Surrogate-model predictions for materials that may not exist (not first-principles results):

Q: What does ML-r2SCAN give for neutral V(Mg) in Mg2NiPt2Si [Cmcm] (Mg-rich growth conditions)?
A: The formation energy is 2.24 eV.

Q: What does ML-r²SCAN+U give for Sm2NiRuO6 [P21/c]?
A: The mean electron effective mass is 4.4 electron masses.

Task: estimate the ML-r²SCAN+U result for AgMn(SeO4)2 [C2/m].
Answer: formation energy -0.96 eV per atom

Q: What does ML-r2SCAN give for amorphous Hf78Fe22 oxynitride with 60% N (remark: a learned potential made the glass)?
A: The static dielectric constant is 24.9.

Q: What does ML-r²SCAN+rVV10 with HSE06 band edges give for Na (110) in contact with LiNbO3 (11−20) (lithium niobate structure)?
A: The electron barrier is 0.30 eV.

Q: What does ML-HSE06 give for the (3 1 -2) face of rubidium hexachlorouranate(IV) [C2/m] (from the bulk band edges)?
A: The ionization potential is 6.92 eV.

Q: What does ML-r²SCAN+rVV10 give for Ba8As4SeO [P42/nmc] (remark: without LO-TO splitting)?
A: The highest zone-center phonon frequency is 277 cm⁻¹.

Q: What does ML-r2SCAN give for the Ir2Al3(0001) surface [P-3m1]?
A: The work function is 4.53 eV.

Task: estimate the ML-r2SCAN result for the VNi12Si3(0 0 1) surface [P4/mmm].
Answer: work function 4.78 eV

Q: What does ML-HSE06 + spin-orbit coupling give for AlGaP (Al fraction 0.8125)/In0.0625Al0.625Ga0.3125As, coherently strained to (110)-oriented GaP (remark: this method failed a lab check)?
A: The hole barrier from the first layer into the second is -0.93 eV.

Task: estimate the ML-r2SCAN result for the Mn12In12Sn5(1 1 2) surface [P4/nmm].
Answer: work function 4.15 eV

Task: estimate the ML-r2SCAN result for a dilute Ag solute in Au [Fm-3m].
Answer: heat of solution from its element -0.20 eV

Task: estimate the ML-HSE06 result for C6H8N4O4 [Cc].
Answer: predicted band gap 4.48 eV

Task: estimate the ML-r²SCAN with HSE06 band edges result for LaRh3 on 3C-SiC (110) (remark: this method failed a lab check).
Answer: electron barrier 0.66 eV

Q: What does ML-r²SCAN+rVV10 with HSE06 band edges give for a film of RbYS2 (0001) on Cu2SiS3 (010)?
A: The valence offset (film less substrate) is 1.51 eV.

Q: What does ML-r2SCAN give for Te and Mo on each other's sites in MoTe [Im-3m] (charge: 0)?
A: The energy to exchange two nearby atoms is 4.27 eV.

Q: What does ML-r²SCAN+rVV10 with HSE06 band edges give for V2C (110)/FeF2 (101) (remark: this method failed a lab check)?
A: The electron barrier is 1.99 eV.

Q: What does ML-r2SCAN give for Sc3SbO7 [C2221]?
A: The mean linear thermal expansion at 300 K is 5.3 ppm/K.

Q: What does ML-DD-r²SCANH with spin-orbit coupling give for zinc silicon phosphide [I-42d]?
A: The predicted band gap is 2.04 eV.

Task: estimate the ML-r²SCAN with HSE06's shift result for amorphous Si-Mg-Zr-O (cation ratio Si:Mg:Zr = 67:25:8) (remark: a learned potential made the glass; this method failed a lab check).
Answer: predicted Tauc gap 5.90 eV

Q: What does ML-r2SCAN give for KAu3In4 [P4/mmm]?
A: The formation energy is -0.33 eV per atom.

Task: estimate the ML-r2SCAN result for CaSb4O6 [Cmcm].
Answer: shear modulus 19.0 GPa

Task: estimate the ML-r2SCAN result for Ti4Sb3Te [P63/mmc].
Answer: formation energy -0.61 eV per atom

Q: What does ML-r2SCAN give for Sr6Fe4PoTeO10 [P4/mmm] (at 300 K)?
A: The isotopically pure lattice thermal conductivity is 3.5 W/(m K).

Q: What does ML-r2SCAN give for the ordered Cs0.75Rb0.25PaBr6(2-1-13) surface [R3]?
A: The ionization potential is 7.03 eV.

Q: What does ML-r2SCAN give for SnV4O12 [C2]?
A: The electronic permittivity is 3.78.

Task: estimate the ML-r²SCAN+U result for the strontium orthotellurate(1 1 0) surface [Pa-3] (from the bulk band edges).
Answer: ionization potential 4.67 eV

Task: estimate the ML-r²SCAN with HSE06's shift result for amorphous Si30.9Sr9.8O35N24.3 (remark: a learned potential made the glass; this method failed a lab check).
Answer: predicted Tauc gap 5.08 eV

Q: What does ML-r2SCAN give for amorphous Sc/Mg-doped SiO2 (9 cation % Sc and 7 cation % Mg) (remark: a learned potential made the glass)?
A: The formation energy is -2.96 eV/atom.

Q: What does an ML model of a learned potential give for amorphous Mg/Y-doped SiO2 (17 cation % Mg and 3 cation % Y)?
A: The density is 2.36 g/cm³.

Q: What does ML-r²SCAN+rVV10 with HSE06 band edges give for Sc (0001) in contact with InTaO4 (010) (wolframite structure)?
A: The electron barrier is 1.04 eV.

Task: estimate the ML-r²SCAN+rVV10 result for amorphous Cu71Nb16Zr13 oxide (remark: a learned potential made the glass).
Answer: formation energy -1.97 eV/atom